1. NbV3Co2Ni4O16 [C2/c, #15]: ML-r2SCAN+U shifted to the HSE06 gap double refraction at long wavelengths 0.046
2. C13H18S4O2 [P-1, #2]: ML-r2SCAN+rVV10 shifted to the HSE06 gap double refraction at long wavelengths 0.217
3. Ba12Cd6Ge3Se3I16 [P-1, #2]: ML-r2SCAN shifted to the HSE06 gap+SOC double refraction at long wavelengths 0.106
4. C11H14N2O6S [P21, #4]: ML-r2SCAN+U shifted to the HSE06 gap double refraction at long wavelengths 0.166
5. K3CuO2 [P41212, #92]: ML-r2SCAN shifted to the HSE06 gap double refraction at long wavelengths 0.0186
6. C6H13ClO4 [P2/c, #13]: ML-r2SCAN+rVV10 shifted to the HSE06 gap double refraction at long wavelengths 0.045
7. C16H11CoN4O3 [P-1, #2]: ML-r2SCAN+rVV10 shifted to the HSE06 gap double refraction at long wavelengths 0.43
8. CsAgPbF6 [P312, #149]: ML-r2SCAN shifted to the HSE06 gap double refraction at long wavelengths 0.031
9. CuAlO(AsO4) [Pnma, #62]: ML-r2SCAN shifted to the HSE06 gap double refraction at long wavelengths 0.091
10. Mg8N4OF2 [I4/mmm, #139]: ML-r2SCAN+rVV10 shifted to the HSE06 gap double refraction at long wavelengths 0.0225
11. CsCaBr3 [Pnma, #62]: ML-r2SCAN+rVV10 shifted to the HSE06 gap double refraction at long wavelengths 0.0040
12. Ca2TiOF6 [Cc, #9]: ML-r2SCAN shifted to the HSE06 gap double refraction at long wavelengths 0.115
13. Ba2YCu2FeO7 [Ima2, #46]: ML-r2SCAN+U shifted to the HSE06 gap double refraction at long wavelengths 0.244
14. Ba3LaB9O18 [P63/m, #176]: ML-r2SCAN shifted to the HSE06 gap double refraction at long wavelengths 0.062
15. Ca3Sc2O5Te [P4/mmm, #123]: ML-r2SCAN shifted to the HSE06 gap double refraction at long wavelengths 0.038
16. InMoO4F [C2/m, #12]: ML-r2SCAN shifted to the HSE06 gap double refraction at long wavelengths 0.039
17. BiTaOF6 [Aem2]: ML-r2SCAN shifted to the HSE06 gap double refraction at long wavelengths 0.087
18. Cu2Hf3Sb(PO4)6 [R3, #146]: ML-r2SCAN+U shifted to the HSE06 gap double refraction at long wavelengths 0.047
19. BaGaRh3O7 [Pc, #7]: ML-r2SCAN+rVV10 shifted to the HSE06 gap double refraction at long wavelengths 0.161
20. Mg2Tl3V2SiF16 [P-3m1, #164]: ML-r2SCAN+rVV10 shifted to the HSE06 gap double refraction at long wavelengths 0.0072
21. RaBe2Ge2O7 [Pmn21, #31]: ML-r2SCAN shifted to the HSE06 gap double refraction at long wavelengths 0.0208
22. C15H14V2O [P-1, #2]: ML-r2SCAN+rVV10 shifted to the HSE06 gap double refraction at long wavelengths 0.206
23. Tl2TiTeO6 [R3]: ML-r2SCAN shifted to the HSE06 gap double refraction at long wavelengths 0.050
24. SiGeTeSe3 [Cmc21, #36]: ML-r2SCAN+rVV10 shifted to the HSE06 gap double refraction at long wavelengths 0.28
25. SrZnO2 [Pnma, #62]: ML-r2SCAN shifted to the HSE06 gap double refraction at long wavelengths 0.037
26. LiAuI4 [C2/c, #15]: ML-r2SCAN+rVV10 shifted to the HSE06 gap double refraction at long wavelengths 0.54
27. MgSeO3 [P21/c, #14]: ML-r2SCAN shifted to the HSE06 gap double refraction at long wavelengths 0.110
28. Rb3LiP2O7 [C2221, #20]: ML-r2SCAN shifted to the HSE06 gap double refraction at long wavelengths 0.0065
29. Zn3Ta4O12F2 [R-3m, #166]: ML-r2SCAN shifted to the HSE06 gap double refraction at long wavelengths 0.080
30. rutile-type CoF2: ML-r2SCAN shifted to the HSE06 gap double refraction at long wavelengths 0.0238
31. BaAl2Se4 [Cccm, #66]: ML-r2SCAN+rVV10 shifted to the HSE06 gap double refraction at long wavelengths 0.078
32. Rb3AlS3 [P21/c]: ML-r2SCAN shifted to the HSE06 gap double refraction at long wavelengths 0.0247